Surrogate-model predictions

Task: estimate the ML-predicted HSE06 result for Ti on Mo's site next to interstitial F in bulk 2H-MoS2.
Answer: binding energy at E_F = mid-gap -0.23 eV

Task: estimate the ML-HSE06 result for the Mg_C-Cr_i pair in 4H-SiC (P63mc).
Answer: binding energy (positive if they attract) (Fermi level at the valence band's top) 0.29 eV